According to ML-r2SCAN meta-GGA, CaBa2Ru2 in Cmcm has a reflectance at 550 nm of 47.0 %.